crystalline Ni3Al on amorphous SiO2 was studied in ML-r2SCAN meta-GGA (remark: a learned potential made the glass; this method failed a lab check), where its effective gate work function φm,eff equals 4.55 eV.
a-Al₂O₃ with a LaTa overlayer was studied in ML-r2SCAN meta-GGA (remark: a learned potential made the glass; this method failed a lab check), where its effective gate work function φm,eff equals 3.38 eV.
a-ZrO₂ with a PbRe overlayer, interfacial oxygen 2 nm⁻² was studied in ML-r2SCAN meta-GGA (remark: a learned potential made the glass; this method failed a lab check), where its effective gate work function φm,eff equals 4.38 eV.
Within ML-r2SCAN meta-GGA, a-HfO₂ with a Sr₃Hf overlayer (remark: a learned potential made the glass; this method failed a lab check) is found to have an effective gate work function φm,eff of 3.24 eV.
a-ZrO₂ with a crystalline MoTaN₂ overlayer, interfacial oxygen 2 nm⁻² was studied in ML-r2SCAN meta-GGA (remark: a learned potential made the glass; this method failed a lab check), where its effective gate work function φm,eff equals 3.98 eV.
TaSb3 on amorphous Al2O3 was studied in ML-r2SCAN meta-GGA (remark: a learned potential made the glass; this method failed a lab check), where its effective gate work function φm,eff equals 4.70 eV.
Within ML-r2SCAN meta-GGA, a-HfO₂ with a CoRh overlayer, interfacial oxygen 7 nm⁻² (remark: a learned potential made the glass; this method failed a lab check) is found to have an effective gate work function φm,eff of 5.66 eV.
Within ML-r2SCAN meta-GGA, a-HfO₂ with a Ni₃Ta overlayer (remark: a learned potential made the glass; this method failed a lab check) is found to have an effective gate work function φm,eff of 4.10 eV.
a-HfSiO₄ with a crystalline W₃Ru overlayer was studied in ML-r2SCAN meta-GGA (remark: a learned potential made the glass; this method failed a lab check), where its effective gate work function φm,eff equals 4.51 eV.
Within ML-r2SCAN meta-GGA, SrSc on amorphous ZrO2 (remark: a learned potential made the glass; this method failed a lab check) is found to have an effective gate work function φm,eff of 3.53 eV.
Within ML-r2SCAN meta-GGA, a-ZrO₂ with an AgAu overlayer (remark: a learned potential made the glass; this method failed a lab check) is found to have an effective gate work function φm,eff of 4.36 eV.
a-HfO₂ with a TlRu overlayer was studied in ML-r2SCAN meta-GGA (remark: a learned potential made the glass; this method failed a lab check), where its effective gate work function φm,eff equals 3.96 eV.
Within ML-r2SCAN meta-GGA, a-HfSiO₄ with a LuTa overlayer, interfacial oxygen 7 nm⁻² (remark: a learned potential made the glass; this method failed a lab check) is found to have an effective gate work function φm,eff of 3.67 eV.
Within ML-r2SCAN meta-GGA, a-HfO₂ with a crystalline TaTiN₂ overlayer, interfacial oxygen 7 nm⁻² (remark: a learned potential made the glass; this method failed a lab check) is found to have an effective gate work function φm,eff of 5.18 eV.
a-Al₂O₃ with an AlLa overlayer, interfacial oxygen 2 nm⁻² was studied in ML-r2SCAN meta-GGA (remark: a learned potential made the glass; this method failed a lab check), where its effective gate work function φm,eff equals 3.28 eV.
a-HfSiO₄ with a SbSr overlayer was studied in ML-r2SCAN meta-GGA (remark: a learned potential made the glass; this method failed a lab check), where its effective gate work function φm,eff equals 3.74 eV.